All results below come from a machine-learned surrogate that estimates what the named method would give; none is a calculation or measurement. Some random noise has been added.

Q: What is the estimated r2SCAN dopant segregation energy for one S atom in an interstitial position in the interfacial region of Ti2AlN/Si(001) (remark: an idealized interface)? A: -2.2 eV.
Here the dopant segregation energy (best interface site relative to the semiconductor interior, negative if the interface is preferred) for Mg at a site normally held by Ge at the interface of YCu2 (relaxed from COD 2310298) on Ge(001) (remark: an idealized interface) is given by estimated r2SCAN as -2.3 eV.
Method: estimated r2SCAN; property: segregation energy (minimum dopant energy over interface sites minus its energy within the semiconductor); structure: the Cl interstitial sitting between the Lu3Si5 film and the Si(111) surface (remark: an idealized interface); value: about -2.36 eV.
Using estimated r2SCAN, we find that the best-site segregation energy (interface minus semiconductor interior) for the Mn interstitial sitting between the HfGe (FeB type) film and the Si(111) surface (remark: an idealized interface) is -2.9 eV.
If you need the segregation energy for one vanadium atom in an interstitial position at the boundary between Si(001) and a film of amorphous Nb2O5 (remark: an idealized interface; a learned potential made the glass), estimated r2SCAN gives -0.3 eV.
Question: For the C-on-Si substitution placed at the C49-TiSi2-on-SiGe(110) interface (remark: an idealized interface), what is the bulk-to-interface transfer energy (dopant energy at the best interface site minus that in the semiconductor) in estimated r2SCAN? Answer: about -1.2 eV.
When P substituting for Ge at the Ge(001) face beneath a layer of amorphous Lu2O3 (remark: an idealized interface; a learned potential made the glass) is treated with estimated r2SCAN, the bulk-to-interface transfer energy (dopant energy at the best interface site minus that in the semiconductor) is about -0.1 eV.
Turning to a single Fe interstitial at the junction of Cr3Si and SiGe(110) (remark: an idealized interface), the estimated r2SCAN segregation energy amounts to -3.54 eV.
For reference, the estimated r2SCAN dopant segregation energy (best interface site relative to the semiconductor interior, negative if the interface is preferred) for substitutional Zn on the Si site at the buried interface of amorphous TaYO4-covered Si(001) (remark: an idealized interface; a learned potential made the glass) is about -0.17 eV.
